Estimates, from a fitted model

Columns: ML-estimated in-plane lattice constant [angstroms]; ML-estimated formation enthalpy [eV/atom]; ML-estimated atomic volume Ω [Å³]; ML-estimated characteristic Debye temperature [K]; ML-estimated highest zone-centre phonon frequency [cm⁻¹]
hexagonal RhTaB (P6$_{3}$/mmc, #194) 4.99 -0.65 12.0 360 600
hexagonal MoCuZr (P6$_{3}$/mmc, #194) 4.27 -0.13 16.6 340 269
Cu0.2Zn2.8InS4 (F-43m) 5.58 -0.88 21 290 345
tetragonal Au$_{2}$F$_{8}$Sr (I$\bar{4}$, #82) 8.0 -1.97 16.1 160 612
tetragonal Ni$_{2}$TbAs$_{2}$ (I4/mmm, #139) 4.00 -0.85 15.7 310 288
Sr2GeS4 (I-42m) 8.2 -1.64 25 260 419
tetragonal GaGe (P4/mmm, #123) 5.47 0.01 20 280 236
HfAlAu (P63/mmc) 4.43 -0.63 17.7 280 316
tetragonal GaPd$_{2}$Tb$_{2}$ (P4/mbm, #127) 7.4 -0.92 21 230 195
hexagonal CdKAs (P6$_{3}$/mmc, #194) 4.50 -0.49 28 210 188
tetragonal SnMnAg$_{2}$Se$_{4}$ (I$\bar{4}$2m, #121) 5.91 -0.42 27 170 243
LaCuAs2 (P4/nmm) 4.08 -0.93 21 280 199
PbSO2 (P63/mmc) 6.7 -1.23 16.7 220 880
hexagonal TiCrSi$_{2}$Ir$_{2}$ (P$\bar{6}$2m, #189) 7.2 -0.80 13.8 400 441
Ge4Te0.85Se0.15S3 (R3m) 4.39 -0.29 23 230 284
tetragonal Ru$_{0.95}$Ir$_{0.05}$O$_{2}$ (P4$_{2}$/mnm, #136) 4.68 -1.07 10.5 560 729